Machine-learning estimates, not calculations

compound & method & remark & result \\
\hline
P-421c Pd4S(110) on I4/mcm W2B(001) & ML-estimated r²SCAN+rVV10 & - & work of interfacial separation 4.8 J/m^2 \\
hexagonal MoC(10$\bar{1}$0)/cubic LaRu$_{2}$(110) junction & ML-estimated r²SCAN+rVV10 & - & work of interfacial separation 4.6 J/m^2 \\
cubic TaC(100)/hexagonal Zr(10$\bar{1}$0) junction & ML-estimated r²SCAN+rVV10 & - & work of interfacial separation 3.7 J/m^2 \\
hexagonal Ti$_{2}$AlN(0001)/rhombohedral MoB$_{2}$(10$\bar{1}$4) junction & ML-estimated r²SCAN+rVV10 & - & work of interfacial separation 5 J/m^2 \\
hexagonal MoTe$_{2}$(0001)/hexagonal Zr$_{2}$N$_{2}$S(0001) junction & ML-estimated r²SCAN+rVV10 & - & work of interfacial separation 0.6 J/m^2 \\
tetragonal Zr$_{2}$Si(101)/orthorhombic CaCl$_{2}$(100) junction & ML-estimated r²SCAN+rVV10 & this method failed a lab check: work of separation & work of interfacial separation 0.8 J/m^2 \\
orthorhombic LaRh(111)/tetragonal Mo$_{2}$B(211) junction & ML-estimated r²SCAN+rVV10 & - & work of interfacial separation 3 J/m^2 \\
tetragonal Ir$_{3}$Si(101)/hexagonal Lu(0001) junction & ML-estimated r²SCAN+rVV10 & - & work of interfacial separation 5 J/m^2 \\
Pm-3m VIr3(111) on P4/mmm FePt(101) & ML-estimated r²SCAN+rVV10 & - & work of interfacial separation 4.9 J/m^2 \\
I4/mmm In(110) on P6/mmm YB2(11-20) & ML-estimated r²SCAN+rVV10 & - & work of interfacial separation 2.1 J/m^2 \\
Fm-3m YSe(100) on P4/mmm CuAu(101) & ML-estimated r²SCAN+rVV10 & - & work of interfacial separation 1.8 J/m^2 \\
cubic VTc(111)/cubic BeSe(100) junction & ML-estimated r²SCAN+rVV10 & this method failed a lab check: work of separation & work of interfacial separation 2.3 J/m^2 \\
cubic YNi$_{2}$(100)/SiO$_{2}$(001) [I$\bar{4}$2d] junction & ML-estimated r²SCAN+rVV10 & this method failed a lab check: work of separation & work of interfacial separation 4.3 J/m^2 \\
rhombohedral Sb(0001)/hexagonal CoSn(0001) junction & ML-estimated r²SCAN+rVV10 & - & work of interfacial separation 1.8 J/m^2 \\
hexagonal Cd(0001)/monoclinic Cu$_{6}$Sn$_{5}$(001) junction & ML-estimated r²SCAN+rVV10 & - & work of interfacial separation 1.4 J/m^2 \\
orthorhombic ZrSi$_{2}$(001)/monoclinic HfTe$_{3}$(001) junction & ML-estimated r²SCAN+rVV10 & - & work of interfacial separation 0.8 J/m^2 \\
Pt(001)/andalusite-structured Al$_{2}$SiO$_{5}$(001) interface & ML-estimated r²SCAN+rVV10 & this method failed a lab check: a work of adhesion's change between two substrates & work of separation (WoS) 1 J/m^2 \\
tetragonal PbTiO$_{3}$(100)/rhombohedral RbHoSe$_{2}$(10$\bar{1}$4) junction & ML-estimated r²SCAN+rVV10 & - & work of interfacial separation 0.9 J/m^2 \\
Pm-3m LaMg(100) on P63/mmc Lu(0001) & ML-estimated r²SCAN+rVV10 & - & work of interfacial separation 1.9 J/m^2 \\
P63/mmc Lu(0001) on R-3m RbDyO2(0001) & ML-estimated r²SCAN+rVV10 & this method failed a lab check: work of separation & work of interfacial separation 0.3 J/m^2 \\
P-62m Pt2Ge(11-21) on Cmcm ZrSi(001) & ML-estimated r²SCAN+rVV10 & - & work of interfacial separation 3.7 J/m^2 \\
monoclinic Ni$_{3}$Sn$_{4}$(20$\bar{1}$)/rhombohedral RbSmO$_{2}$(10$\bar{1}$4) junction & ML-estimated r²SCAN+rVV10 & this method failed a lab check: work of separation & work of interfacial separation 0.9 J/m^2 \\
cubic YRh$_{2}$(100)/cubic ZnS(100) junction & ML-estimated r²SCAN+rVV10 & this method failed a lab check: work of separation & work of interfacial separation 2.9 J/m^2 \\
Pm-3m ScAl3(110) on I-42d CdSiAs2(101) & ML-estimated r²SCAN+rVV10 & this method failed a lab check: work of separation & work of interfacial separation 1.4 J/m^2 \\
Sn(100) on TaSi2(11−21) (C40 structure) & ML-estimated r²SCAN+rVV10 & this method has passed no lab check, and failed one on pairs that react & work of separation (WoS) 1.7 J/m^2 \\
monoclinic CuAl(11$\bar{2}$)/cubic VTc(110) junction & ML-estimated r²SCAN+rVV10 & - & work of interfacial separation 4.1 J/m^2 \\
orthorhombic TaNi$_{3}$(001)/tetragonal SrAu$_{2}$O$_{4}$(110) junction & ML-estimated r²SCAN+rVV10 & this method failed a lab check: work of separation & work of interfacial separation 3.8 J/m^2 \\
cubic LaPb$_{3}$(100)/cubic HoHg(100) junction & ML-estimated r²SCAN+rVV10 & - & work of interfacial separation 2.1 J/m^2 \\
Pnnm PtGe2(010) on Fm-3m PbSe(110) & ML-estimated r²SCAN+rVV10 & this method failed a lab check: work of separation & work of interfacial separation 0.9 J/m^2 \\
R-3m PdCoO2(01-12) on R-3 BaSnF6(11-20) & ML-estimated r²SCAN+rVV10 & this method failed a lab check: work of separation & work of interfacial separation 0.6 J/m^2 \\
I4/mcm Nb5Ge3(110) on Fd-3m YNi2(110) & ML-estimated r²SCAN+rVV10 & - & work of interfacial separation 4 J/m^2 \\
cubic YAg(110)/cubic TmTl(111) junction & ML-estimated r²SCAN+rVV10 & - & work of interfacial separation 1.9 J/m^2 \\